Surrogate-model predictions

## PbFCl-type LaSF(101)/tetragonal Sr<sub>3</sub>Ti<sub>2</sub>O<sub>7</sub>(001)
ML-estimated r2SCAN+rVV10 results
ideal work of separation (W<sub>sep</sub>): 0.63 J/m^2